Estimated by a model fitted to DFT

| Formula | Space group | Case | Method | Remark | Result |
|---|---|---|---|---|---|
| diamond cubic Si | Fd-3m | Ti on Si's site next to Zn on Si's site | ML-HSE06 | - | binding energy, neutral complex from neutral partners 0.75 eV |
| germanium | - | Mn interstitial as a nearest neighbour of Sb occupying one Ge site | surrogate HSE06 | shallow levels aren't counted | (+2/+1) level measured from the valence band maximum 0.36 eV |